Learned estimates of DFT results for real and hypothetical materials (not simulated directly):

When amorphous B52Ti38Si10 oxide is calculated with ML-r²SCAN+rVV10 (remark: a learned potential made the glass), the formation energy is -2.84 eV/atom. We ran ML-r²SCAN+rVV10 on amorphous C28N45Nb27 (1.812 g/cc) (remark: a learned potential made the glass) and found that its formation energy is -0.50 eV/atom. When amorphous Al20Cr12Hf68 is calculated with ML-DFT-r2SCAN (remark: a learned potential made the glass), the formation energy is -0.01 eV/atom. We ran ML-r²SCAN+rVV10 on amorphous Sb13Si8Te79 (remark: a learned potential made the glass) and found that its formation energy is 0.06 eV/atom.